Estimated by a model fitted to DFT

{"formula": "tetragonal SnO", "case": "Mn_{i}–Ti_{Sn} complex", "xc": "estimated HSE", "binding energy ((Ti_{Sn}–Mn_{i})[+] formed from Ti_{Sn}[0] + Mn_{i}[+], positive = bound) [eV]": 0.26}
{"formula": "wurtzite AlN", "sg": "P63mc", "case": "Hf on Al's site next to Sn on Al's site", "xc": "surrogate HSE", "binding energy (EF at the VBM, positive = bound) [eV]": -0.56}
{"formula": "cassiterite (SnO2)", "case": "W_{Sn}–Ca_{Sn} complex", "xc": "ML-estimated HSE", "binding energy (neutral defects, positive = bound) [eV]": 5.17}
{"formula": "wurtzite GaN", "sg": "P63mc", "case": "In on Ga's site next to Si on N's site", "xc": "ML-predicted HSE", "binding energy ((In_{Ga}–Si_{N})[0] formed from In_{Ga}[0] + Si_{N}[0], positive = bound) [eV]": 0.07}
{"formula": "4H-SiC", "sg": "No. 186", "case": "Mg_{Si}–In_{Si} complex", "xc": "ML-estimated HSE", "binding energy (EF at the CBM, positive = bound) [eV]": -0.96}
{"formula": "cubic BAs", "case": "Sc_{B}–N_{As} complex", "xc": "estimated HSE", "binding energy (EF at the CBM, positive = bound) [eV]": 1.3}
{"formula": "monoclinic HfO2", "case": "Te_{O}–Ta_{Hf} complex", "xc": "ML-predicted HSE", "binding energy ((Ta_{Hf}–Te_{O})[5+] formed from Ta_{Hf}[+] + Te_{O}[4+], positive = bound) [eV]": -0.59}
{"formula": "α-quartz SiO2", "sg": "P3221", "case": "Ga on Si's site next to Sc on Si's site", "xc": "ML-estimated HSE", "binding energy ((Ga_{Si}–Sc_{Si})[+] formed from Ga_{Si}[0] + Sc_{Si}[+], positive = bound) [eV]": 1.03}
{"formula": "monoclinic ZrO2", "case": "N_{i}–Ga_{Zr} complex", "xc": "ML-predicted HSE", "binding energy ((Ga_{Zr}–N_{i})[3−] formed from Ga_{Zr}[−] + N_{i}[2−], positive = bound) [eV]": -0.01}
{"formula": "θ-Al2O3", "case": "Zr_{Al}–Cl_{O} complex", "xc": "ML-estimated HSE", "binding energy ((Cl_{O}–Zr_{Al})[+] formed from Cl_{O}[+] + Zr_{Al}[0], positive = bound) [eV]": 0.32}
{"formula": "sinoite (Si2N2O)", "case": "Mn_{i}–v_{Si} complex", "xc": "ML-estimated HSE", "binding energy (neutral defects, positive = bound) [eV]": 6.3}
{"formula": "zinc-blende GaAs", "sg": "F-43m", "case": "Ge on Ga's site next to interstitial Li", "xc": "ML-predicted HSE", "binding energy ((Ge_{Ga}–Li_{i})[0] formed from Ge_{Ga}[+] + Li_{i}[+] + 2 e⁻, positive = bound) [eV]": -0.08}
{"formula": "monoclinic InGaZnO4 (indium gallium zinc oxide)", "sg": "No. 10", "case": "Ge_{Zn}–Al_{Zn} complex, chemically ordered alloy", "xc": "surrogate HSE", "binding energy (neutral defects, positive = bound) [eV]": -0.68}
{"formula": "2H-WSe2", "sg": "P63/mmc", "case": "B on W's site next to La on W's site", "xc": "ML-predicted HSE", "binding energy ((B_{W}–La_{W})[+] formed from B_{W}[0] + La_{W}[+], positive = bound) [eV]": 1.59}
{"formula": "monoclinic Ga2O3", "case": "Mg_{Ga}–Cd_{Ga} complex", "xc": "ML-predicted HSE", "binding energy ((Cd_{Ga}–Mg_{Ga})[2−] formed from Cd_{Ga}[−] + Mg_{Ga}[−], positive = bound) [eV]": -0.43}
{"formula": "zinc blende SiGe", "case": "v_{Si}–Ag_{Ge} complex, chemically ordered alloy", "xc": "ML-estimated HSE", "binding energy ((Ag_{Ge}–v_{Si})[+] formed from Ag_{Ge}[0] + v_{Si}[+], positive = bound) [eV]": 1.81}
{"formula": "diamond-cubic Ge", "sg": "Fd-3m", "case": "Al on Ge's site next to interstitial K", "xc": "surrogate HSE", "binding energy ((Al_{Ge}–K_{i})[0] formed from Al_{Ge}[−] + K_{i}[+], positive = bound) [eV]": 0.41}
{"formula": "C-type Sc2O3", "case": "Cr_{i}–Be_{i} complex", "xc": "ML-estimated HSE", "binding energy ((Be_{i}–Cr_{i})[3+] formed from Be_{i}[2+] + Cr_{i}[+], positive = bound) [eV]": -0.3}
{"formula": "zinc-blende AlAs", "sg": "F-43m", "case": "O on As's site next to interstitial Cl", "xc": "surrogate HSE", "binding energy ((O_{As}–Cl_{i})[0] formed from O_{As}[+] + Cl_{i}[−], positive = bound) [eV]": 1.96}
{"formula": "beta-Si3N4", "case": "Ta_{Si}–B_{Si} complex", "xc": "ML-predicted HSE", "binding energy ((B_{Si}–Ta_{Si})[2−] formed from B_{Si}[−] + Ta_{Si}[−], positive = bound) [eV]": -0.08}
{"formula": "diamond cubic Si", "case": "Pd_{Si}–Bi_{Si} complex", "xc": "ML-estimated HSE", "binding energy (neutral defects, positive = bound) [eV]": 0.82}
{"formula": "HfZrO4", "sg": "Pc", "case": "I on O's site next to Sb on Zr's site, an ordered alloy", "xc": "surrogate HSE", "binding energy ((I_{O}–Sb_{Zr})[6+] formed from I_{O}[5+] + Sb_{Zr}[+], positive = bound) [eV]": -0.58}
{"formula": "bixbyite In2O3", "sg": "No. 206", "case": "La_{In}–Al_{In} complex", "xc": "ML-HSE", "binding energy ((Al_{In}–La_{In})[+] formed from Al_{In}[+] + La_{In}[0], positive = bound) [eV]": 0.37}
{"formula": "CuAu-I ordered InGaAs2", "sg": "P-4m2", "case": "Ag on In's site next to interstitial O, an ordered alloy", "xc": "ML-HSE", "binding energy (neutral defects, positive = bound) [eV]": 0.19}